Surrogate-model predictions for possibly hypothetical materials

| compound | space group | case | theory | remark | result |
|---|---|---|---|---|---|
| (1 1 0)-oriented MgGa2GeF4 surface | Pmn2_1, #31 | - | ML-r2SCAN+rVV10 | - | ionization potential 5.02 eV |
| ScSb2 | Cmce, #64 | Sc–Sb exchange defect, charge: 0 | ML-r2SCAN+rVV10 | - | energy to exchange two nearby atoms 2.25 eV |
| Sr2Bi2O7 | Imma | La on Sr's site | ML-hybrid DFT (HSE06) | further charges may be stable | transition level above valence band (+1/0) 1.68 eV |
| Ba2HgTeO6 | P-1, #2 | - | ML-DFT (r2SCAN) | without LO-TO splitting | highest zone-center phonon frequency 701 cm⁻¹ |
| Ag6As4S9 | P1, #1 | point defect Ge_As, Δμ at the growth limit of lowest defect ΔH_f | ML-r2SCAN with HSE06 band edges | further charges may be stable | formation energy with Fermi level in mid gap 0.40 eV |
| a-B0.6Y0.4O1.5/4H-SiC gate stack | - | - | ML-r2SCAN with hybrid band edges | a learned potential made the glass; this method failed a lab check | electron barrier 1.68 eV |
| CrB-type nickel monoboride (010) contact to monoclinic arsenic triselenide (010) | - | - | ML-r2SCAN+rVV10 with HSE06 band edges | this method failed a lab check | electron barrier 1.07 eV |
| MgS0.1875Se0.8125/InAs0.625P0.375 on InP(001) | - | - | ML-HSE06 + SOC | this method failed a lab check | electron barrier from the first layer into the second -1.07 eV |